Estimated by a model fitted to DFT

ML-estimated r2SCAN+rVV10 run on Fm-3m Au(100) on C2/m Sr2Ru3O10(10-1) finished: work of separation per unit area = 1.06 J m-2
ML-estimated r2SCAN+rVV10 run on I41/amd WB(001) on P21/m TaSe3(10-1) finished: work of separation per unit area = 0.84 J m-2
ML-estimated r2SCAN+rVV10 run on rhombohedral Ni3C (10-14) on bct In (110) finished: work of separation per unit area = 3.16 J m-2
ML-estimated r2SCAN+rVV10 run on CrB-type NiB (010) on rutile-type IrO2 (110) finished: work of separation per unit area = 1.78 J m-2
ML-estimated r2SCAN+rVV10 run on trigonal Ta2C (10-10) on hexagonal Pt2Si3 (0001) finished: work of separation per unit area = 4.39 J m-2
ML-estimated r2SCAN+rVV10 run on B1 NaI (110) on half-Heusler ZrCoBi (110) finished: work of separation per unit area = 1.06 J m-2
ML-estimated r2SCAN+rVV10 run on film of Pb (001) on TaN (10−11) (ε-TaN type) (remark: this method has passed no lab check, and failed one on pairs that react) finished: interface separation energy = 1.39 J m-2
ML-estimated r2SCAN+rVV10 run on film of La (111) on antifluorite-structured Li2O (110) (remark: this method failed a lab check: a work of adhesion's change between two substrates) finished: interface separation energy = 1.08 J m-2
ML-estimated r2SCAN+rVV10 run on tetragonal NbTe4 (100) on orthorhombic Ti9Se2 (010) finished: work of separation per unit area = 1.65 J m-2
ML-estimated r2SCAN+rVV10 run on cubic YMg (100) on tetragonal CuAu (110) finished: work of separation per unit area = 3.16 J m-2
ML-estimated r2SCAN+rVV10 run on cubic Fe3O4 (100) on antiferroelectric PbZrO3 (001) (remark: this method failed a lab check: work of separation) finished: work of separation per unit area = 1.99 J m-2
ML-estimated r2SCAN+rVV10 run on Fm-3m HfO2(110) on P42/nmc ZrO2(100) finished: work of separation per unit area = 3.53 J m-2